## amorphous As37Ti63
ML-r2SCAN with HSE06's shift results
remark: a learned potential made the glass; this method failed a lab check
estimated optical gap E_opt from Tauc extrapolation: 2.87 eV

## amorphous Ge17In9Sn58Te16
ML-r2SCAN with HSE06's shift results
remark: a learned potential made the glass; this method failed a lab check
estimated optical gap E_opt from Tauc extrapolation: 0.27 eV

## amorphous 47.6TiO2–46.6ZrO2–5.8Al2O3 (mol%)
ML-r2SCAN with HSE06's shift results
remark: a learned potential made the glass; this method failed a lab check
estimated optical gap E_opt from Tauc extrapolation: 4.25 eV

## amorphous 50.9TiO2–30.8GeO2–10.1La2O3–8.3B2O3 (mol%)
ML-r2SCAN with HSE06's shift results
remark: a learned potential made the glass; this method failed a lab check
estimated optical gap E_opt from Tauc extrapolation: 4.39 eV

## amorphous 90.7ZrO2–9.3Ta2O5 (mol%)
ML-r2SCAN with HSE06's shift results
remark: a learned potential made the glass; this method failed a lab check
estimated optical gap E_opt from Tauc extrapolation: 4.91 eV

## amorphous In31Sb11S58
ML-r2SCAN with HSE06's shift results
remark: a learned potential made the glass; this method failed a lab check
estimated optical gap E_opt from Tauc extrapolation: 1.65 eV

## amorphous Y92Ta8 oxynitride with 82% N
ML-r2SCAN with HSE06's shift results
remark: a learned potential made the glass; this method failed a lab check
estimated optical gap E_opt from Tauc extrapolation: 2.74 eV

## amorphous 61.8GeO2–25.1SnO2–4.7Ga2O3–8.4ZnO (mol%)
ML-r2SCAN with HSE06's shift results
remark: a learned potential made the glass; this method failed a lab check
estimated optical gap E_opt from Tauc extrapolation: 3.34 eV

## amorphous As32Se41S27
ML-r2SCAN with HSE06's shift results
remark: a learned potential made the glass; this method failed a lab check
estimated optical gap E_opt from Tauc extrapolation: 1.72 eV

## amorphous Ca20Ag30Te50
ML-r2SCAN with HSE06's shift results
remark: a learned potential made the glass; this method failed a lab check
estimated optical gap E_opt from Tauc extrapolation: 1.48 eV

## amorphous Nb24P17S37Se22
ML-r2SCAN with HSE06's shift results
remark: a learned potential made the glass; this method failed a lab check
estimated optical gap E_opt from Tauc extrapolation: 1.67 eV

## amorphous Al68Zr13Ca11Si8 oxide
ML-r2SCAN with HSE06's shift results
remark: a learned potential made the glass; this method failed a lab check
estimated optical gap E_opt from Tauc extrapolation: 5.73 eV